Predictions of a model fitted to DFT (not calculations)

ML-HSE run on ZnNi3S4 in R3m finished: estimated energy gap = 0.2 eV
ML-r²SCAN run on Hf2Nb3C2 in I4/mmm finished: resistivity ρ at 300 K = 27 μΩ-cm
ML-r²SCAN run on non-crystalline Al15.3La14.6Si8.4O61.7 (remark: a learned potential made the glass) finished: estimated bandgap with tail states = 4.3 eV
ML-r²SCAN run on LaPt2AuSi in P4/nmm finished: shear modulus = 29 GPa
ML-r²SCAN run on CaGaSb2 in Pmc21 finished: estimated energy gap = 0.0 eV
ML-r²SCAN run on Li6MgBr8 (311) in Fm-3m finished: surface energy per unit area = 0.2 J m-2
ML-r2SCAN with HSE06's shift run on non-crystalline Ti25.7Sn7.7O66.7 (remark: a learned potential made the glass; this method failed a lab check) finished: estimated Tauc band gap = 3.9 eV
ML-r²SCAN run on non-crystalline Hf12.4Zr10.5Ta8.9O68.2 (remark: a learned potential made the glass) finished: static relative permittivity = 21
ML-r²SCAN run on CoNbS2 in P21/c finished: resistivity ρ at 300 K = 130 μΩ-cm
ML-r²SCAN run on Rh2NbGe (103) in I4/mmm finished: WF = 4.3 eV
ML-r2SCAN+rVV10 run on amorphous Al54W46 oxide (remark: a learned potential made the glass) finished: formation energy per atom (E_form) = -2.6 eV/atom
ML-r²SCAN run on orthorhombic LiGaSe2 (110) finished: VBM depth below vacuum = 6.0 eV
ML-HSE run on Sr3Ca2Lu2In3F25 in Pnma finished: high-frequency relative permittivity = 2.3
ML-r2SCAN with hybrid band edges run on amorphous Mg0.5Ge0.5O1.09N0.27/4H-SiC gate stack (remark: a learned potential made the glass; this method failed a lab check) finished: conduction band offset (insulator relative to the semiconductor) = -0.2 eV
ML-r²SCAN run on GaN(10-10)–ZrIr2 interface finished: interfacial energy σ = 1.2 J m-2
ML-r2SCAN+rVV10 run on Cd3ZnTe4 in P3m1 finished: bulk modulus B0 = 44 GPa